Calculated results with some random noise added

According to approximate HSE, a silicon–titanium defect pair (Si_Al–Ti_Al) in alpha-Al2O3 [R-3c] has a transition level above valence band (-3/-4) of 8.32 eV.